Estimates from a network trained on simulations for known or invented materials (not calculations)

Within ML-DFT (r2SCAN), rhombohedral Co2Pd4PtSb [R-3m] is found to have an energy of formation of -0.10 eV/atom.
orthorhombic Ca3ScB20O28F12 [Fdd2] (at T = 300 K) was studied in ML-DFT (r2SCAN), where its isotopically pure lattice thermal conductivity equals 1.73 W/(m K).
Within ML-r²SCAN+rVV10, a-Hf-Y-O-N (cation ratio Hf:Y = 89:11, N/(N+O) = 0.44) (remark: a learned potential made the glass) is found to have a density of 9.51 g/cm³.
Dilute-limit P incorporation in fcc aluminium was studied in ML-DFT (r2SCAN), where its heat of solution from its element equals 0.69 eV.
Within ML-DFT (r2SCAN), amorphous As53La47 oxide (remark: a learned potential made the glass) is found to have a formation energy of -2.76 eV/atom.
Within ML-DFT (r2SCAN), the (0 0 1) face of tetragonal Sr5HfAgRh2 [I4/m] is found to have a surface energy of 0.45 J/m2.
La2Be2[B2O6(OH)](OH)3 [P21] was studied in ML-DFT (r2SCAN), where its energy of formation equals -2.55 eV/atom.
cubic ZnCd7In16Se16S14O2 [F-43m] was studied in ML-r²SCAN+rVV10, where its estimated band gap equals 0.74 eV.